Machine-learning estimates, not calculations

{"compound": "P63/mmc Mo2GaC(0001) on Amm2 BaTiO3(100)", "method": "surrogate r2SCAN+rVV10", "remark": "this method failed a lab check: work of separation", "ideal work of separation [J/m2]": 2.69}